Learned estimates of DFT results (not calculations).

formula  functional  remark  electron barrier [eV]
cubic RbCl(100) contacted by cubic YZn(110)  ML-r2SCAN+rVV10 with HSE06 band edges  this method failed a lab check  0.82
cubic ScPtSb(110) contacted by fcc Al(110)  ML-r2SCAN+rVV10 with HSE06 band edges  this method failed a lab check  0.79
orthorhombic Sb2S3(100) contacted by delafossite PtCoO2(01-12)  ML-r2SCAN+rVV10 with HSE06 band edges  this method failed a lab check  0.65
tetragonal Zr3GeO8(103) contacted by C15 YRh2(100)  ML-r2SCAN+rVV10 with HSE06 band edges  this method failed a lab check  1.80
rock-salt LiF(100) contacted by hexagonal Zn(0001)  ML-r2SCAN+rVV10 with HSE06 band edges  this method failed a lab check  5.40
tetragonal LaCuOSe(102) contacted by cubic LaSe(100), coincidence cell 3  ML-r2SCAN+rVV10 with HSE06 band edges  this method failed a lab check  0.64
hexagonal AlN(10-10) contacted by tetragonal Ti5Se4(110)  ML-r2SCAN+rVV10 with HSE06 band edges  this method failed a lab check  2.59
zinc-blende AlSb(110) contacted by cubic TaN(100)  ML-r2SCAN+rVV10 with HSE06 band edges  this method failed a lab check  1.17
orthorhombic Na2PtO2(011) contacted by D0a TaNi3(001)  ML-r2SCAN+rVV10 with HSE06 band edges  this method failed a lab check  1.50
rhombohedral Bi4Te3(10-14) contacted by orthorhombic CaAg(010)  ML-r2SCAN+rVV10 with HSE06 band edges  this method failed a lab check  -0.06
orthorhombic PbCl2(001) contacted by hexagonal Co(10-11)  ML-r2SCAN+rVV10 with HSE06 band edges  this method failed a lab check  1.06
monoclinic Al2O3(100) contacted by tetragonal TaAs(103)  ML-r2SCAN+rVV10 with HSE06 band edges  this method failed a lab check  3.47